# A fitted model's guesses for possibly hypothetical materials (not calculations)

ML-r2SCAN with HSE06 band edges run on Ba₂ScGaO₅ (Ima2), scandium vacancy (VSc), growth conditions most conducive to defect formation (remark: further charges may be stable) finished: energy of formation for net charge +1 with the electron chemical potential at the VBM = 3.21 eV